Calculated results with some random noise added

With approximate HSE06 hybrid DFT, we obtain for the (Lu_Hf + F_i) complex in monoclinic hafnium oxide (P2_1/c) (remark: Lu_Hf–F_i(+1) can rearrange into a lower defect; the host may rearrange around Lu_Hf–F_i(+1); a lower state of Lu_Hf–F_i(+1) may be missing; Lu_Hf–F_i can rearrange into a lower defect; F_i(+1) can rearrange into a lower defect; F_i can rearrange into a lower defect) a pairing energy (isolated defects minus complex) for Fermi level at the host's own trapped hole's level of 1.08 eV.

Calculations on the (P_Si + V_C) complex in 4H-silicon carbide with approximate HSE06 hybrid DFT yield a (0/1−) defect level above the top of the valence band of 2.04 eV.